Approximate values from a learned model for materials that may not exist:

orthorhombic RhLu3S6 (space group Fdd2) was studied in ML-r²SCAN, where its estimated band gap volume deformation potential equals 1.42 eV.

Within ML-r2SCAN+U, orthorhombic Rh2Cr3O12 (space group Pbcn) is found to have an estimated band gap volume deformation potential of 0.03 eV.

Within ML-r2SCAN+rVV10, orthorhombic CdRa2Sb2 (space group Cmc21) is found to have an estimated band gap volume deformation potential of -2.00 eV.

Within ML-r²SCAN, orthorhombic Zr2Mg3O7 (space group Cmcm) is found to have an estimated band gap volume deformation potential of -0.49 eV.

Within ML-r²SCAN, tetragonal MgCdGe2As4 (space group I-4) is found to have an estimated band gap volume deformation potential of -6.08 eV.

cubic InCu2AsSe4 (space group P213) was studied in ML-r2SCAN+rVV10, where its estimated band gap volume deformation potential equals -0.34 eV.

V2Cr2O5F2 (space group Amm2) was studied in ML-r2SCAN+U, where its estimated band gap volume deformation potential equals 1.23 eV.

Within ML-r2SCAN+rVV10, triclinic C11H9IN2 (space group P-1) is found to have an estimated band gap volume deformation potential of 1.07 eV.

Within ML-r2SCAN+U, orthorhombic Co2Na2RbCs3F12 (space group Pccm) is found to have an estimated band gap volume deformation potential of 0.09 eV.

Within ML-r2SCAN+rVV10, rhombohedral C21H30RbF6Sb (space group R3) is found to have an estimated band gap volume deformation potential of 0.76 eV.

tetragonal ZnAs2O4 (space group I41/a) was studied in ML-r2SCAN+U, where its estimated band gap volume deformation potential equals 1.07 eV.

orthorhombic Nb3YLa2O12 (space group Pba2) was studied in ML-r²SCAN, where its estimated band gap volume deformation potential equals -0.51 eV.

tetragonal NbAsO5 (space group P4/nmm) was studied in ML-r²SCAN, where its estimated band gap volume deformation potential equals -3.25 eV.

Within ML-r²SCAN, rhombohedral PdLa3O6 (space group R-3) is found to have an estimated band gap volume deformation potential of 0.54 eV.

K2ReF7 (space group C2/m) was studied in ML-r²SCAN, where its estimated band gap volume deformation potential equals 0.14 eV.

Within ML-r²SCAN, monoclinic SiRhTe (space group P21/c) is found to have an estimated band gap volume deformation potential of -1.60 eV.

Within ML-r2SCAN+U, CaMn(VO4)2 (space group C2/m) is found to have an estimated band gap volume deformation potential of -2.04 eV.

Na2Mn(NO3)4 (space group Cc) was studied in ML-r2SCAN+U, where its estimated band gap volume deformation potential equals 1.62 eV.

Within ML-r2SCAN+rVV10, triclinic C11H11MgTaO5 (space group P-1) is found to have an estimated band gap volume deformation potential of 1.38 eV.

Within ML-r²SCAN, monoclinic In2Rb3K3O6 (space group C2/m) is found to have an estimated band gap volume deformation potential of -2.05 eV.

rhombohedral ErCsS2 (space group R-3m) was studied in ML-r2SCAN+rVV10 (remark: 4f levels left out), where its estimated band gap volume deformation potential equals 2.19 eV.

Within ML-r²SCAN, orthorhombic GaLaTeO6 (space group Pna21) is found to have an estimated band gap volume deformation potential of -7.16 eV.

monoclinic WHfO5 (space group P21/c) was studied in ML-r2SCAN+rVV10, where its estimated band gap volume deformation potential equals -1.13 eV.

Within ML-r²SCAN, CsCd5Ga7Ge2O20 (space group P-1) is found to have an estimated band gap volume deformation potential of -3.07 eV.

Within ML-r²SCAN, Ni2AlO2(BO3) (space group R-3) is found to have an estimated band gap volume deformation potential of -1.05 eV.

monoclinic BiV7TiO21 (space group C2/m) was studied in ML-r²SCAN, where its estimated band gap volume deformation potential equals -0.17 eV.

tetragonal Sn4Au4Hf3 (space group I-42m) was studied in ML-r²SCAN, where its estimated band gap volume deformation potential equals -0.63 eV.

BeH10Ge8O12 (space group P-1) was studied in ML-r2SCAN+rVV10, where its estimated band gap volume deformation potential equals 1.54 eV.

Within ML-r2SCAN+U, orthorhombic PbLuO4B (space group Pnma) is found to have an estimated band gap volume deformation potential of 3.40 eV.

triclinic Ti3Zr12PtPb16O48 (space group P1) was studied in ML-r²SCAN, where its estimated band gap volume deformation potential equals 0.55 eV.